{"formula": "WZn₄N₄", "sg": "P4̄2₁m", "xc": "ML-r²SCAN", "enthalpy of formation [eV/atom]": -0.18}
{"formula": "CaPtIrO6", "sg": "P312", "xc": "ML-r2SCAN and HSE06", "static dielectric constant ε0": 14.3}